Approximate values: calculated results with some random noise added.

The value we adopt for the approximate r2SCAN segregation energy at the deepest site of Pd with Zn in solid solution (900 K) is -0.55 eV.
The value we adopt for the approximate r2SCAN segregation energy at the deepest site of Ti with Ni in solid solution (550 K) is about -1.3 eV.
The table lists the approximate r2SCAN segregation energy at the deepest site for Ca in Cu at 550 K as about -1.69 eV.
Using approximate r2SCAN, we find that the segregation energy at the deepest site for Co with Zr in solid solution (450 K) is about -1.55 eV.
For the segregation energy at the deepest site of Ru with Zn in solid solution (750 K), approximate r2SCAN yields about -0.38 eV.
For Ta with Zr in solid solution (700 K), approximate r2SCAN gives the segregation energy at the deepest site as -0.7 eV.
Entry for Ni with Zn in solid solution (700 K): approximate r2SCAN segregation energy at the deepest site = about -0.24 eV.
If you need the segregation energy at the deepest site for Ir with Be in solid solution (900 K), approximate r2SCAN gives -1.29 eV.
For a system consisting of C in Al at 850 K, the approximate r2SCAN segregation energy at the deepest site is about -0.9 eV.
The approximate r2SCAN number for the segregation energy at the deepest site of Au with Mg in solid solution (900 K) is -0.25 eV.
The approximate r2SCAN result for the segregation energy at the deepest site of Mo with Ba in solid solution (650 K) is about -2.83 eV.
Applied to Al with Ba in solid solution (450 K), approximate r2SCAN gives the segregation energy at the deepest site as -3.6 eV.
